Neural-network predictions for materials that may not exist (not calculations)

| Crystal | Theory | Remark | Hole barrier [eV] |
|---|---|---|---|
| W (100) [Im-3m]/tetragonal LaCuOS (001) stack | ML-r2SCAN+rVV10 with HSE06 band edges | this method failed a lab check | 1.50 |
| P6/mmm YGa2(0001) on Fm-3m MgO(100) | ML-r2SCAN+rVV10 with HSE06 band edges | this method failed a lab check | 4.83 |
| tetragonal TaNi2 (110)/cubic MgO (100) stack | ML-r2SCAN+rVV10 with HSE06 band edges | this method failed a lab check | 3.85 |
| hexagonal Er (10-10)/cubic AlP (100) stack | ML-r2SCAN+rVV10 with HSE06 band edges | this method failed a lab check; 4f levels left out | 1.58 |
| monoclinic Cu6Sn5 (100)/cubic AlSb (110) stack, coincidence cell 3 | ML-r2SCAN+rVV10 with HSE06 band edges | this method failed a lab check | 0.52 |
| tetragonal MoO2 (100)/hexagonal BaAgP (10-10) stack | ML-r2SCAN+rVV10 with HSE06 band edges | this method failed a lab check | -0.15 |
| Pm-3m NiAl(110) on Pnma CaSnO3(001) | ML-r2SCAN+rVV10 with HSE06 band edges | this method failed a lab check | 3.79 |
| cubic Pd (111)/cubic Cu2O (110) stack | ML-r2SCAN+rVV10 with HSE06 band edges | this method failed a lab check | 0.86 |
| cubic Rh (111)/tetragonal OsAl2 (101) stack, coincidence cell 3 | ML-r2SCAN+rVV10 with HSE06 band edges | this method failed a lab check | 0.20 |
| hexagonal ZrB2 (0001)/tetragonal InGaSb2 (001) [zincblende (100)] stack | ML-r2SCAN+rVV10 with HSE06 band edges | this method failed a lab check | 0.08 |
| cubic NdS (100)/cubic HfO2 (111) stack | ML-r2SCAN+rVV10 with HSE06 band edges | this method failed a lab check; 4f levels left out | 4.93 |
| trigonal PtSe2 (0001)/monoclinic Y2SiO5 (11-1) stack | ML-r2SCAN+rVV10 with HSE06 band edges | this method failed a lab check | 2.47 |
| I41/amd YSi2(001) on I4/mmm Bi2O2Se(112), fit 4 | ML-r2SCAN+rVV10 with HSE06 band edges | this method failed a lab check | 1.48 |
| cubic Cu (110)/cubic FeS2 (100) stack | ML-r2SCAN+rVV10 with HSE06 band edges | this method failed a lab check | 1.75 |
| cubic Co2FeAl (100)/orthorhombic CaSnO3 (010) stack | ML-r2SCAN+rVV10 with HSE06 band edges | this method failed a lab check | 3.20 |
| cubic ZrMo2 (100)/orthorhombic CaNb2O4 (100) stack | ML-r2SCAN+rVV10 with HSE06 band edges | this method failed a lab check | 0.53 |
| orthorhombic Y3Ge5 (011)/cubic LiBr (100) stack | ML-r2SCAN+rVV10 with HSE06 band edges | this method failed a lab check | 3.46 |
| cubic Cr (111)/InSe (0001) [P-6m2] stack | ML-r2SCAN+rVV10 with HSE06 band edges | this method failed a lab check | 0.38 |
| cubic YZn (110)/rhombohedral NaHF2 (01-12) stack | ML-r2SCAN+rVV10 with HSE06 band edges | this method failed a lab check | 7.90 |
| hexagonal Be (0001)/cubic AlAs (110) stack | ML-r2SCAN+rVV10 with HSE06 band edges | this method failed a lab check | 1.40 |
| Fm-3m Fe3Si(111) on F-43m GaSb(110) | ML-r2SCAN+rVV10 with HSE06 band edges | this method failed a lab check | 0.15 |
| orthorhombic Co2Si (001)/orthorhombic ThS2 (100) stack | ML-r2SCAN+rVV10 with HSE06 band edges | this method failed a lab check | 1.58 |
| tetragonal Ta2Se (001)/cubic ThNiSn (110) stack | ML-r2SCAN+rVV10 with HSE06 band edges | this method failed a lab check | 0.17 |
| cubic YP (100)/cubic CaO (100) stack | ML-r2SCAN+rVV10 with HSE06 band edges | this method failed a lab check | 2.82 |
| cubic BaMoO3 (111)/orthorhombic Sc2Se3 (001) stack | ML-r2SCAN+rVV10 with HSE06 band edges | this method failed a lab check | 1.04 |
| Pm-3m ZrIr3(111) on P63/mmc Sc2O2S(0001) | ML-r2SCAN+rVV10 with HSE06 band edges | this method failed a lab check | 2.01 |
| cubic NbRh3 (110)/orthorhombic K2Se3 (110) stack | ML-r2SCAN+rVV10 with HSE06 band edges | this method failed a lab check | 0.72 |
| Pm-3m YbPd(110) on Pm-3m K3AuO(110) | ML-r2SCAN+rVV10 with HSE06 band edges | this method failed a lab check | 1.45 |
| cubic TiN (100)/cubic CdSe (110) stack | ML-r2SCAN+rVV10 with HSE06 band edges | this method failed a lab check | 1.57 |
| R-3m Bi3Se4(0001) on R-3m B6P(10-11) | ML-r2SCAN+rVV10 with HSE06 band edges | this method failed a lab check | 1.92 |
| tetragonal CuAl2 (110)/cubic TiCoSb (100) stack | ML-r2SCAN+rVV10 with HSE06 band edges | this method failed a lab check | 1.00 |
| cubic Au (100)/tetragonal TlAlF4 (001) stack | ML-r2SCAN+rVV10 with HSE06 band edges | this method failed a lab check | 2.62 |